Rough figures, taken from calculations and perturbed at random

crystal	system	method	binding energy E<sub>b</sub> for (Sn<sub>Si</sub>-F<sub>i</sub>) (q = +1) from Sn<sub>Si</sub> (q = 0) + F<sub>i</sub> (q = +1) (positive = bound) [eV]
Si-I	Sn<sub>Si</sub>-F<sub>i</sub> associate	approximate HSE06 hybrid DFT	-0.2